1. junction between indium arsenide and gallium arsenide, (001) orientation, at the in-plane lattice constant of In0.625Al0.375As: ML-HSE06 with spin–orbit coupling (remark: this method failed a lab check) conduction band discontinuity ΔE_c (positive if higher in GaAs) 0.3 eV
2. junction between In0.1875Ga0.8125As0.4375Sb0.5625 and In0.6875Ga0.3125As0.4375Sb0.5625, (001) orientation, at the in-plane lattice constant of InAs: ML-HSE06 with spin–orbit coupling (remark: this method failed a lab check) conduction band discontinuity ΔE_c (positive if higher in In0.6875Ga0.3125As0.4375Sb0.5625) -0.1 eV